GaTe (space group Fm-3m), (331) surface
functional: ML-r2SCAN+rVV10
surface energy: 0.39 J/m²

Cu₃Sc₃Te₄Se₂ (space group C2), Sb at the Te position (Sb_Te)
functional: ML-HSE06 hybrid DFT
remark: further charges may be stable
transition level above valence band (0/-1): 0.03 eV

tantalum molybdenum tungsten carbide Ta₅Mo₁₀W₆C₁₅ (space group I4/mmm)
functional: ML-r2SCAN meta-GGA
shear modulus: 197 GPa

MgSnP₂Au₂ (space group P6₃mc)
functional: ML-HSE06 hybrid DFT
predicted band gap: 0.00 eV

Sr₂Ca₄La₂YMg (space group P4mm)
functional: ML-r2SCAN meta-GGA
bulk modulus: 20.2 GPa

C₈H₁₈N₂NiP₂Se₂ (space group P2₁/c)
functional: ML-r2SCAN+rVV10
hole mass: 8.9 m_e

Al12In7Ga12FeN32 (space group R-3)
functional: ML-HSE06 hybrid DFT
predicted band gap: 2.65 eV

scandium tin silicide ScSnSi (space group Pnma), (101)-oriented surface
functional: ML-r2SCAN meta-GGA
work function: 4.16 eV

crystalline Ta3HfN4 on amorphous HfO2
functional: ML-r2SCAN meta-GGA
remark: a learned potential made the glass; this method failed a lab check
effective work function: 4.45 eV

lithium indium oxide (LiInO₂) (space group Pnma), native O interstitial (Oᵢ)
functional: ML-r2SCAN with HSE06 band edges
remark: further charges may be stable
transition level above valence band (+1/0): 1.06 eV

vanadium tin telluride V₃SnTe₂ (space group Pmma), (012)-oriented surface
functional: ML-r2SCAN meta-GGA
work function: 4.49 eV

Mg₇Cd₃Ga₁₂Se₂S₂₆ (space group Cc)
functional: ML-r2SCAN and r2SCAN+rVV10
static dielectric constant: 8.2